Predictions of a model fitted to DFT.

At the ML-r2SCAN level, Ga6RhMg12 in R-3 shows a formation energy from the elements of -0.16 eV atom⁻¹.

According to ML-r²SCAN+rVV10, Na2GeS3 in Cmc2_1 has a formation energy from the elements of -0.99 eV atom⁻¹.

According to ML-r2SCAN, Ir5In3S12 in Pmm2 has a formation energy from the elements of -0.61 eV atom⁻¹.

According to ML-r²SCAN+rVV10, C14H15FO2 in P2_1 has a formation energy from the elements of -0.21 eV atom⁻¹.